Surrogate-model predictions

The Ni_i-Ni_i pair in zinc-blende ZnS was studied in ML-estimated HSE06 (remark: shallow levels aren't counted), where its +1/0 thermodynamic level (from VBM) equals 1.45 eV.
Within ML-HSE06, an extra, interstitial copper atom paired with an extra, interstitial sodium atom in monoclinic HfO2 in P21/c (remark: shallow levels aren't counted) is found to have a transition level below conduction band (-1/-2) of 0.02 eV.
Within surrogate HSE06, carbon hopping via vacancies in GaAs in F-43m (zinc-blende, on As's site, paired with a vacancy of As, charge 0) is found to have a migration barrier of 2.65 eV.
Se on N's site next to Se on N's site in wurtzite AlN was studied in ML-predicted HSE06, where its binding energy at E_F = the valence band's top equals -0.57 eV.
A nearest-neighbor pair of Re on the In site and Be substituting for In in InGaZnO4 in P2/m (an ordered alloy) was studied in ML-HSE06, where its binding energy of the pair in charge state +1 equals 0.9 eV.
The Cd_Al-Mn_Al pair in θ-Al2O3 was studied in estimated HSE06 (remark: shallow levels aren't counted), where its 0/-1 transition level relative to the CBM (downward) equals 4.23 eV.
Zn at a site normally held by Cu and a single Si atom replacing Cu on neighbouring sites in cuprite (Cu2O) was studied in ML-HSE06, where its fixed-charge binding energy (q = +2) equals -0.27 eV.
Within ML-predicted r2SCAN, interstitial Ca diffusion in WS2 in P63/mmc (bulk 2H, charge +2) is found to have an energy barrier for diffusion (excluding formation) of 1.47 eV.